Within ML-DFT (r2SCAN), KCu7B14Ir14 in Pmc21 is found to have an estimated band gap of 0.00 eV.